About these data: all values are estimated by a machine-learned model of the named method and are neither calculated nor measured. Some random noise has been added.

In this work, the relaxed work of adhesion for W(110) deposited over Cr at a dose of 8.2e14 cm^-2 on WO2(111) (tugarinovite structure) (remark: this method has passed no lab check, and failed one on pairs that react) at the ML-predicted r²SCAN+rVV10 level is 2.5 J/m2.
For reference, the ML-predicted DFT-r2SCAN interface segregation energy (referenced to the dopant inside the semiconductor, negative if the best interface site attracts it) for a single Na interstitial at the Y2In/SiGe(001) interface (remark: an idealized interface) is about -0.2 eV.
For the association energy (neutral defects, > 0 is attractive) for the Si_Se-Re_Zn complex in zinc selenide, the ML-predicted DFT-HSE06 value is 3.2 eV.
The short answer is that the ML-predicted DFT-HSE06 pair stabilization energy (energy saved by combining two neutral defects into a neutral complex) for a single Zn atom replacing W with a single C atom replacing Se as its nearest neighbour in 1L WSe2 is 1.3 eV.
The entry for the Co(0001)/Sn-terminated SrSnO3(010) (orthorhombic perovskite structure) interface with H at a dose of 1.3e15 cm^-2 (remark: this method failed a lab check: a work of adhesion's change between two substrates) records the ML-predicted r²SCAN+rVV10 work of adhesion (energy per area to part the interface into relaxed surfaces, leaving the impurity where the energy is lower) as 1.04 J/m2.
System: the complex formed by Si substituting for As and B substituting for Ga in GaAs; functional: ML-predicted DFT-HSE06; pairing energy (positive means attraction) for neutral defects: about 0.1 eV.
In ML-predicted DFT-HSE06, the complex binding energy for neutral pair from neutral constituents (isolated defects minus complex) associated with a pair made of an aluminum interstitial defect and substitutional cobalt in diamond-cubic Ge is 1.94 eV.
The ML-predicted r²SCAN+rVV10 result for the work of separation after relaxation of the Pd(001)-on-CdF2(111) (fluorite structure) interface carrying C at 1/4 monolayer coverage (remark: this method failed a lab check: a work of adhesion's change between two substrates) is about 0.78 J/m2.
According to ML-predicted DFT-HSE06, the pairing energy (isolated defects minus complex) for neutral defects for Te substituting for O adjacent to Co at an interstitial site in cubic Y2O3 (Ia-3) equals about 0.6 eV.
If ML-predicted r²SCAN+rVV10 is used for the interface between Pd(111) and BaO-terminated BaSnO3(001) (cubic perovskite structure) containing 2.0 F atoms per square nanometre (remark: this method failed a lab check: a work of adhesion's change between two substrates), the resulting work of separation (relaxed, with the impurity staying on whichever surface gives the lower energy) is about 0.77 J/m2.
The ML-predicted DFT-r2SCAN data give the interfacial segregation energy for the Rh2Si (Co2Si type)/SiGe(001) interface with Bi on the Si sublattice (remark: an idealized interface) as -1.3 eV.
Evaluating the binding energy of the added interstitial for the defect in diamond cubic Si made by adding the Nb_i defect to the vacancy-dopant cluster Ga3V (remark: all defects neutral) with ML-predicted DFT-HSE06 gives 2.0 eV.
ML-predicted DFT-HSE06 puts the binding energy (positive if they attract) (between neutral defects) for the Au–vacancy complex (Au(Zn)–V(Zn)) in cubic ZnS at 0.4 eV.
For Cr substituting for Mo next to the Ti adatom in 1L MoSe2, the pair dissociation energy (energy needed to split the neutral pair into isolated neutral defects) expected from ML-predicted DFT-HSE06 is 2.76 eV.
For the segregation energy per dopant atom of N at a site normally held by Si at the interface of Pt2Si on Si(110) (remark: an idealized interface), ML-predicted DFT-r2SCAN yields -1.56 eV.
